# A fitted model's guesses for known or invented materials

ML-r2SCAN run on (0001) Li1 S4 Ti2 surface [P-3m1, trigonal] finished: work function = 5.27 eV
ML-r2SCAN+rVV10 with HSE06 band edges run on I4/mmm NbPd3(112) on P4mm BaTiO3(100) (remark: this method failed a lab check) finished: electron barrier = 0.20 eV
ML-r2SCAN run on Ba4 Ga3 Mg1 [Pmm2, orthorhombic] finished: plasma frequency = 2.08 eV
ML-r2SCAN+rVV10, quasi-harmonic to first order run on As2 Ca1 S6 Si1 [P-1, triclinic] finished: mean linear thermal expansion at 300 K by r2SCAN = 16.5 10⁻⁶/K
ML-r2SCAN+rVV10 run on K(110) on Zr-terminated ZrB2(0001) (remark: this method failed a lab check) finished: work of separation = 1.01 J/m²
ML-r2SCAN+rVV10 run on (10-2) ordered LaBi2Se4I0.75Br0.25 surface [P21/c, monoclinic] finished: surface energy = 0.38 J/m²
ML-r2SCAN+U+rVV10 run on Al5Ga5Ir2Ru2 [C2221] finished: formation energy = -0.60 eV per atom
ML-r2SCAN run on 94.2SiO2–3.7P2O5–2.1La2O3 glass (mol%) (remark: a learned potential made the glass) finished: static dielectric constant = 4.35
ML-r2SCAN run on Cl1 La6 N3 S4 [Pnma, orthorhombic] finished: electron effective mass = 1.38 electron masses
ML-r2SCAN+rVV10 run on Os(0001) on α-cristobalite-structured SiO2(101) (remark: this method failed a lab check) finished: work of separation = 0.41 J/m²
ML-r2SCAN run on (001) C3 Ta2 Ti2 surface [C2/m, monoclinic] finished: work function = 3.66 eV
ML-r2SCAN+rVV10 run on Bi(0001) on Sr-ended SrHfO3(101) (orthorhombic perovskite structure) (remark: this method failed a lab check) finished: work of separation = 0.38 J/m²